Learned estimates of DFT results for possibly hypothetical materials (not first-principles results):

compound; space group; theory; remark; result
tetragonal Ba2ZrO4(001)/cubic zinc selenide (100) heterojunction, lattice match 2; -; ML-r2SCAN+rVV10 with HSE06 band edges; -; ΔEv (Ba2ZrO4 relative to ZnSe) -1.48 eV
amorphous Co62B18P20; -; ML-r2SCAN; a learned potential made the glass; mass density (ρ) 7.48 g/cm^3
Zn2CrCoBi3O11; P2/m, monoclinic; ML-HSE06; -; estimated Eg 1.35 eV
Lu2YGe3; Pmm2, orthorhombic; ML-r2SCAN; -; formation energy -0.85 eV per atom